## CaMg2Bi2 (P-3m1, #164), point defect O_Bi
ML-r2SCAN+rVV10 with HSE06 band edges results
remark: further charges may be stable
(0/+1) thermodynamic transition level above the valence band edge: 0.50 eV

## Cu3SiSe4 (I-42m, #121)
ML-r2SCAN+rVV10 results
bulk modulus: 80 GPa